Estimates from a network trained on simulations for materials that may not exist (not simulated directly):

| Formula | Method | Remark | Result |
|---|---|---|---|
| Se-Si-Sb glass (15 at.% Si and 10 at.% Sb, balance Se) | ML-r²SCAN+D3 | a learned potential made the glass | predicted gap without tail states 1.6 eV |
| Sb-Si-Ge glass (18 at.% Si and 12 at.% Ge, balance Sb) | ML-HSE | a learned potential made the glass | predicted gap without tail states 1.3 eV |
| SiSrON glass (26.4 at.% Si, 13.6 at.% Sr, 46.7 at.% O and 13.2 at.% N) | ML-HSE | a learned potential made the glass | predicted gap with tail states 4.4 eV |
| yttrium aluminum silicon oxide glass (Al/(Y+Al+Si) = 0.29, Si/(Y+Al+Si) = 0.24) | ML-r²SCAN | a learned potential made the glass | predicted gap with tail states 4.5 eV |
| SiScTaON glass (28.2 at.% Si, 4.6 at.% Sc, 2.5 at.% Ta, 55 at.% O and 9.7 at.% N) | ML-r²SCAN | a learned potential made the glass | predicted gap with tail states 3.3 eV |
| amorphous Ge22Te54Se24 | ML-r²SCAN+D3 | a learned potential made the glass | predicted gap without tail states 1.1 eV |
| silicon lanthanum strontium oxide glass (La/(Si+La+Sr) = 0.31, Sr/(Si+La+Sr) = 0.19) | ML-HSE | a learned potential made the glass | predicted gap with tail states 5.6 eV |
| SiTaAlON glass (23.5 at.% Si, 8.8 at.% Ta, 1.7 at.% Al, 54.8 at.% O and 11.2 at.% N) | ML-r²SCAN | a learned potential made the glass | predicted gap with tail states 2.8 eV |
| Sb-Ga-Se-As glass (14 at.% Ga, 10 at.% Se and 9 at.% As, balance Sb) | ML-HSE | a learned potential made the glass | predicted gap without tail states 1.3 eV |
| amorphous S57La28Al15 oxynitride with 40% N | ML-HSE | a learned potential made the glass | predicted gap with tail states 4.1 eV |
| Se-Sb-Te-As glass (24 at.% Sb, 22 at.% Te and 13 at.% As, balance Se) | ML-r²SCAN+D3 | a learned potential made the glass | predicted gap without tail states 1.2 eV |
| Se-Ge glass (7 at.% Ge, balance Se) | ML-HSE | a learned potential made the glass | predicted gap without tail states 2.3 eV |
| SiTaON glass (26.5 at.% Si, 9.3 at.% Ta, 40.5 at.% O and 23.8 at.% N) | ML-HSE | a learned potential made the glass | predicted gap with tail states 3.3 eV |
| Ga-S-Si glass (40 at.% S and 16 at.% Si, balance Ga) | ML-r²SCAN+D3 | a learned potential made the glass | predicted gap without tail states 1.9 eV |
| amorphous Si53Sc28Mg19 oxynitride with 15% N | ML-HSE | a learned potential made the glass | predicted gap with tail states 4.6 eV |
| Se-Te-Ge glass (18 at.% Te and 13 at.% Ge, balance Se) | ML-HSE | a learned potential made the glass | predicted gap without tail states 1.9 eV |
| SiScMgAlON glass (21.1 at.% Si, 8.4 at.% Sc, 6.4 at.% Mg, 4 at.% Al, 46.3 at.% O and 13.8 at.% N) | ML-r²SCAN | a learned potential made the glass | predicted gap with tail states 3.3 eV |
| Se-As-Ga glass (34 at.% As and 9 at.% Ga, balance Se) | ML-HSE | a learned potential made the glass | predicted gap without tail states 2.1 eV |
| AlSiON glass (23.3 at.% Al, 16.2 at.% Si, 47.2 at.% O and 13.3 at.% N) | ML-HSE | a learned potential made the glass | predicted gap with tail states 4.5 eV |
| AlSiON glass (25.1 at.% Al, 14.1 at.% Si, 50.4 at.% O and 10.3 at.% N) | ML-r²SCAN | a learned potential made the glass | predicted gap with tail states 3.6 eV |
| amorphous Ta69Y26Si5 oxide | ML-r²SCAN | a learned potential made the glass | predicted gap with tail states 3.8 eV |
| amorphous SiO2–Ta2O5–Y2O3 (95.3 mol% SiO2, 3.1 mol% Ta2O5, 1.6 mol% Y2O3) | ML-r²SCAN | a learned potential made the glass | predicted gap with tail states 4.7 eV |
| aluminum silicon tantalum oxide glass (Si/(Al+Si+Ta) = 0.32, Ta/(Al+Si+Ta) = 0.2) | ML-HSE | a learned potential made the glass | predicted gap with tail states 5.0 eV |
| MgAlSiTiON glass (15.2 at.% Mg, 15.2 at.% Al, 9.8 at.% Si, 4.5 at.% Ti, 33.2 at.% O and 22.2 at.% N) | ML-HSE | a learned potential made the glass | predicted gap with tail states 3.5 eV |